ML estimates for known or invented materials:

ML-r²SCAN+U gives TaTeO5 [No. 15] an estimated logarithmic volume derivative of the minimum direct bandgap of -3.4 eV.

ML-DFT-r2SCAN gives Ac2MnO2Se2 [No. 115] an estimated logarithmic volume derivative of the minimum direct bandgap of 1.3 eV.